Output of a DFT surrogate (not simulated directly).

ML-r2SCAN meta-GGA run on PdIn/diamond(111) interface finished: interface energy = 4.13 J/m²
ML-r2SCAN+U run on CoIn₁₁W₁₂O₄₈ (Cm) finished: shear modulus = 84 GPa
ML-HSE06+SOC run on In0.8125Ga0.1875As/In0.125Al0.625Ga0.25As0.5Sb0.5 on InP(001) (remark: this method failed a lab check) finished: hole barrier from the first layer into the second = -0.08 eV
ML-r2SCAN+rVV10 with HSE06 band edges run on Cmcm TlI(111) on P63/mmc MoTe2(0001) finished: valence offset (film less substrate) = -0.38 eV
ML-r2SCAN meta-GGA run on NaCoSiO4 (Pnma) finished: mean lattice thermal conductivity with one isotope of each element at 300 K by the Boltzmann equation in r2SCAN = 16.4 W/(m K)
ML-r2SCAN+U+rVV10 run on Cd3Si2Se5(SeH)4 (P31m) finished: hole mass = 1.12 m_e
ML-r2SCAN meta-GGA run on YPd5S (P4/mmm) finished: shear modulus = 38.8 GPa
ML-r2SCAN meta-GGA run on Ba₂RhSb (Amm2) (remark: without LO-TO splitting) finished: top optical phonon = 167 cm-1
ML-r2SCAN meta-GGA run on Ti₂WO₄(PO₄)₂ (Pbcn), (130) facet, from the bulk band edges finished: ionization energy = 9.06 eV
ML-r2SCAN meta-GGA run on SnZrRhPt (Cmm2) finished: plasma frequency = 3.49 eV
ML-r2SCAN with HSE06 band edges run on YAl₃(BO₃)₄ (YAB) (R32), Zr_Y, under the most favorable growth conditions for the defect (remark: further charges may be stable) finished: formation energy with Fermi level in mid gap = 0.40 eV
ML-r2SCAN+rVV10 with HSE06 band edges run on MgRh₂O₄(111) on a Rb₂CaH₄(001) substrate, lattice match 2 finished: valence offset (film less substrate) = 0.99 eV
ML-r2SCAN with HSE06 band edges run on Eu/c-BN(110) interface (remark: this method failed a lab check) finished: electron barrier = 2.04 eV
ML-r2SCANh run on Na₂LiAlP₂ (Cmce) finished: static permittivity = 11.5
ML-r2SCAN+U run on Ca₅MgMn₄O₁₀ (P1) finished: estimated band gap = 2.99 eV
ML-r2SCAN meta-GGA run on Hf₄SbN₄ (I4/mmm) finished: energy of formation = -1.55 eV/atom
ML-r2SCAN on a learned potential's paths run on ScGaO₃ (Pnma), migration of the Sc vacancy, ion charge: 3, path: the easiest finished: migration barrier = 2.83 eV
ML-r2SCAN+rVV10 with HSE06 band edges run on monolayer GaS supported on Hf(10-10) (remark: this method failed a lab check) finished: electron barrier = 1.76 eV
an ML model of a learned potential run on amorphous Ge31Sb4Se65 finished: density = 4.13 g/cm³
ML-r2SCAN meta-GGA run on Cd₂As₃Cl (C2/c) (remark: without LO-TO splitting) finished: top optical phonon = 275 cm-1
ML-r2SCAN+rVV10 with HSE06 band edges run on I4/mmm XeF2(110) on C2/c SrAl4O7(110) finished: valence offset (film less substrate) = -0.42 eV
ML-r2SCAN meta-GGA run on orthorhombic LuLaO₃ (remark: without LO-TO splitting) finished: top optical phonon = 630 cm-1
ML-r2SCAN+rVV10 run on PHTeF₂ (P2₁/c) finished: shear modulus = 5.5 GPa
an ML model of the study of adsorption in HSE06+D4 (starting from r2SCAN+rVV10's structures) run on Ti₁₁Cd₃N₉ (R3), (0001) facet finished: adsorption energy of H2O by HSE06+D4 = -0.43 eV